Learned estimates of DFT results for materials that may not exist:

[ML-r2SCAN] Zr₀.₆₄B₀.₂₆Hf₀.₁ amorphous alloy (remark: a learned potential made the glass): mass density = 7.06 g/cm³
[ML-r²SCAN+rVV10] rhombohedral Ga₅Cd₅Sb₅Te₂Se₃ (space group R3̄m): predicted E_gap = 0.38 eV
[ML-HSE06] cubic RuNbSb (space group F4̄3m), O(Sb) center (remark: further charges may be stable): charge-state transition level (-/0) referenced to the VBM = 0.51 eV
[ML-r2SCAN] orthorhombic RhAgNa (space group Imma): shear elastic modulus = 37.9 GPa